Predictions of a model fitted to DFT for materials that may not exist (not simulated directly):

BaPt4Sn12 (space group Im-3); ML-r2SCAN; bulk elastic modulus: 82 GPa
Ca3Ag4Bi4 (space group Immm); ML-r2SCAN+rVV10 (remark: without LO-TO splitting); ω_max(Γ): 178 1/cm